These calculated values have been blurred a little, so none is exact

monoclinic HfO2, complex of F on the O site and La on the Hf site (F_O–La_Hf) by approximate HSE → association energy for neutral pair from neutral constituents (isolated defects minus complex) 4.95 eV